Rough figures, taken from calculations and perturbed at random

baddeleyite-type HfO2, W_Hf; approximate HSE06; charge-state transition level (0/−) referenced to the VBM 5.03 eV
4H-SiC (P6_3mc, No. 186), V_C–H_i; approximate HSE06; charge-state transition level (0/−) referenced to the VBM 2.24 eV